ML-r2SCAN shifted to the HSE06 gap predicts that B6 Si1 Tm1 (space group Cmce) has an efficiency of an ideal solar cell 0.5 μm thick by direct absorption of 14.2 %. ML-r2SCAN shifted to the HSE06 gap predicts that Dy1 O16 P3 S1 Sm3 (space group P1̄) has an efficiency of an ideal solar cell 0.5 μm thick by direct absorption of 0.2 %. ML-r2SCAN shifted to the HSE06 gap predicts that Cr12 Ga2 Mg3 S24 (space group I4̄m2) has an efficiency of an ideal solar cell 0.5 μm thick by direct absorption of 16.4 %. ML-r2SCAN shifted to the HSE06 gap gives Ca1 O8 S2 Sr1 (space group P3̄m1) an efficiency of an ideal solar cell 0.5 μm thick by direct absorption of 0.0 %. ML-r2SCAN+rVV10 shifted to the HSE06 gap predicts that Br10 Ni1 Sc6 (space group P1̄) has an efficiency of an ideal solar cell 0.5 μm thick by direct absorption of 24.3 %. ML-r2SCAN shifted to the HSE06 gap predicts that Hg1 La3 Mg1 Mo3 S10 Se1 (space group I4̄) has an efficiency of an ideal solar cell 0.5 μm thick by direct absorption of 23.7 %. ML-r2SCAN shifted to the HSE06 gap gives Cr1 Mn2 O4 (space group Imma) an efficiency of an ideal solar cell 0.5 μm thick by direct absorption of 9.5 %. ML-r2SCAN shifted to the HSE06 gap predicts that N11 Na3 P6 (space group P4₁32) has an efficiency of an ideal solar cell 0.5 μm thick by direct absorption of 0.0 %. ML-r2SCAN shifted to the HSE06 gap gives Be1 Cd4 S5 (space group R3m) an efficiency of an ideal solar cell 0.5 μm thick by direct absorption of 16.5 %. ML-r2SCAN shifted to the HSE06 gap predicts that Fr7KNa4Al4H24 (space group P-1) has an efficiency of an ideal solar cell 0.5 μm thick by direct absorption of 0.0 %. ML-r2SCAN+U shifted to the HSE06 gap gives F6 Mn1 Zr1 (space group Fm3̄m) an efficiency of an ideal solar cell 0.5 μm thick by direct absorption of 0.0 %. ML-r2SCAN+rVV10 shifted to the HSE06 gap predicts that At1 Ba2 Br1 H2 (space group P4mm) has an efficiency of an ideal solar cell 0.5 μm thick by direct absorption of 0.0 %. ML-r2SCAN shifted to the HSE06 gap gives Sr2Hf7O16 (space group R-3) an efficiency of an ideal solar cell 0.5 μm thick by direct absorption of 0.0 %. ML-r2SCAN+rVV10 shifted to the HSE06 gap gives Cl9 Cs3 Nb2 (space group P6₃/mmc) an efficiency of an ideal solar cell 0.5 μm thick by direct absorption of 20.3 %. ML-r2SCAN+rVV10 shifted to the HSE06 gap predicts that Se4 Sn5 Te1 (space group I4) has an efficiency of an ideal solar cell 0.5 μm thick by direct absorption of 15.5 %. ML-r2SCAN+rVV10 shifted to the HSE06 gap gives CrB6F16 (space group P-1) an efficiency of an ideal solar cell 0.5 μm thick by direct absorption of 0.3 %.